Values estimated by a neural network (not simulated directly):

We ran ML-r2SCAN+U on Sr2VWF6 (C2/m) and found that its transverse sound speed is 2.1 km/s.
We ran ML-r²SCAN on Mg2ScNi7Ag2 (Pmn21) and found that its mean interband ε2 from 800 to 2500 nm is 49.
When monoclinic La6Al4Ga3Ni6Mo2 (C2) is calculated with ML-r²SCAN, the volume is 20 Å³ per atom.
When orthorhombic Ba2MnO4 (P212121) is calculated with ML-r2SCAN+U, the largest spin moment within a sphere is 2.4 μB.